# Surrogate-model predictions for known or invented materials (not first-principles results)

Calculations on C8H11NO3Ru2 in R32 with ML-r2SCAN+rVV10 yield a bulk modulus of 18 GPa.
Calculations on MgCdMnTe3 in P3m1 with ML-r2SCAN+rVV10 yield a bulk modulus of 41 GPa.
Calculations on SnRu2S4 in R3m with ML-r2SCAN meta-GGA yield a bulk modulus of 70 GPa.
Calculations on Ca3Ti6Al3Zn2Cr3Ag4 in P-1 with ML-r2SCAN meta-GGA yield a bulk modulus of 76 GPa.